Surrogate-model predictions

Task: estimate the estimated HSE06 result for interstitial Mn diffusion in lanthanum aluminum oxide (#167) (rhombohedral, q = +1).
Answer: migration barrier 1.56 eV